{"formula": "niobium digermanide/CdZnTe2(001) interface", "xc": "ML-DFT-r2SCAN", "interface energy [J/m²]": 1.16}
{"formula": "manganese(III) sulfate", "sg": "C2/c, No. 15", "case": "at a temperature of 300 K", "xc": "ML-r²SCAN+U", "isotopically pure lattice thermal conductivity [W/(m K)]": 1.56}
{"formula": "SiPtCu4", "sg": "P21/c, No. 14", "xc": "ML-DFT-HSE06", "estimated band gap [eV]": 0.00}
{"formula": "YAl3S6", "sg": "P21/m", "xc": "ML-DFT-r2SCAN", "electronic permittivity by r2SCAN": 6.39}
{"formula": "ZrScSn2As2Se2S", "sg": "Pma2", "xc": "ML-DFT-r2SCAN", "resistivity at 300 K [μΩ cm]": 45.2}
{"formula": "(001)-oriented Zr5GaSn3Mo surface", "sg": "C2/m, No. 12", "xc": "ML-DFT-r2SCAN", "work function [eV]": 3.83}
{"formula": "zirconia(110) [Fm-3m] contacted by lithium(110) [Im-3m], fit 2", "xc": "ML-r²SCAN+rVV10 with HSE06 band edges", "remark": "this method failed a lab check", "electron barrier [eV]": 0.54}
{"formula": "amorphous Hf0.7Zr0.3OxNy (N/(N+O) = 0.06)", "xc": "ML-r²SCAN+rVV10", "remark": "a learned potential made the glass", "Young's modulus [GPa]": 150}
{"formula": "monolayer SnSe on Nb2CS2", "xc": "ML-r²SCAN+rVV10", "unrelaxed work of separation [J/m²]": 0.43}
{"formula": "YCrOS2", "sg": "C2/m, No. 12", "xc": "ML-DFT-HSE06", "estimated band gap [eV]": 1.30}
{"formula": "CsSrScF6", "sg": "Imma, No. 74", "xc": "ML-DFT-r2SCAN", "static dielectric constant": 8.8}
{"formula": "amorphous Si59Au32W9 oxide", "xc": "ML-r²SCAN+rVV10", "remark": "a learned potential made the glass", "Young's modulus [GPa]": 53}
{"formula": "NaPtF6", "sg": "R-3, No. 148", "xc": "ML-DFT-r2SCAN", "plasma frequency [eV]": 0.67}
{"formula": "Na2LiAsO4", "sg": "Cmc21, No. 36", "xc": "ML-DFT-r2SCAN", "static dielectric constant": 6.03}
{"formula": "amorphous GeO2-SnO2-La2O3 (34.9 mol% SnO2 and 16.3 mol% La2O3, balance GeO2)", "xc": "ML-r²SCAN+rVV10", "remark": "a learned potential made the glass", "Young's modulus [GPa]": 86}
{"formula": "two-layer PtAs2O6", "xc": "ML-r²SCAN+rVV10", "remark": "this method failed a lab check", "work of separation [J/m²]": 0.440}